Machine-learning estimates, not calculations

antimony(0001)/scandium chloride (0001) by estimated r²SCAN+rVV10 (remark: this method failed a lab check: work of separation) => work of separation (WoS) 0.21 J/m2
tungsten carbide (101̄0)/tantalum diantimonide (001) by estimated r²SCAN+rVV10 => work of separation (WoS) 3.62 J/m2
copper(110)/hexagonal carbon(0001) by estimated r²SCAN+rVV10 => work of separation (WoS) 0.54 J/m2
HfIr₃(100)/V₃B₂(201) by estimated r²SCAN+rVV10 => work of separation (WoS) 5.99 J/m2
calcium chromate (101)/Ba₂ZrO₄(001) by estimated r²SCAN+rVV10 => work of separation (WoS) 0.7 J/m2
C2/m CoGe(001) on R-3m Sr3V2O8(01-12) by estimated r²SCAN+rVV10 (remark: this method failed a lab check: work of separation) => work of separation (WoS) 1.48 J/m2
LaMg₂(111)/ilmenite-type calcium stannate (011̄2) by estimated r²SCAN+rVV10 (remark: this method failed a lab check: work of separation) => work of separation (WoS) 2.51 J/m2
Pm-3m CsBr(110) on P4mm PbTiO3(100) by estimated r²SCAN+rVV10 => work of separation (WoS) 0.56 J/m2